Estimates, from a fitted model

For each compound: ML-estimated highest phonon frequency [cm-1]; ML-estimated linear coefficient of thermal expansion [10⁻⁶/K]
thallium tin triiodide is 114 27.5
Cs0.96Na0.04Tl0.84Cl3 is 293 31.6
rhombohedral AlSiTe (R-3m) is 504 8.7
hexagonal PtAuC$_2$ (P-6m2) is 1333 8.1
Mn$_{0.94}$Fe$_{0.06}$CO$_3$ is 1446 12.4
K$_2$In$_2$I$_6$ is 168 30.9
Br$_2$GdNa$_4$O$_5$V is 837 20.0
BaCl4Cu is 327 20.5
Co0.92Fe0.08CN2 is 1937 10.9
K2SrC1.92Ge0.08O6 is 1422 24.6
fluorine is 1108 44.1
Fe$_{1.05}$Bi$_{0.95}$O$_3$ is 636 8.9
Mn0.4Fe0.6CO3 is 1444 11.5
La$_2$Ir$_2$O$_7$ is 647 8.4
Ba2Mn3(PS)2 is 337 14.3
YGdMnO5 is 709 9.3
Sn$_{0.63}$Ge$_{0.37}$Te is 134 15.7
AlEr$_2$FeO$_{10}$Ti$_2$ is 817 7.6
tetragonal K$_4$Cl$_2$O (I4/mmm) is 315 30.5
Cu$_4$Si$_2$O$_7$(OH)$_2$ is 2553 7.8
AuCeGe2 is 211 14.9
Y$_2$SeO$_2$ is 443 10.1
triclinic LiScVHO$_5$ (P-1) is 1658 11.0
cubic As$_{0.16}$Sn$_{0.84}$Te (Fm-3m) is 89.7 18.7
In0.25Ga0.75As is 263 6.2
CaSiSnO4 is 935 9.9
ZnHg$_3$(OCl$_2$)$_2$ is 670 19.8
Ti$_6$Br$_4$O$_2$ is 498 16.6
MgWS$_4$ is 476 13.5
LiBr$_{0.7}$Cl$_{0.3}$ is 212 46.9
NaGe$_{1.7}$Sn$_{0.3}$As$_2$ is 293 17.3
NaTlF$_3$ is 442 29.3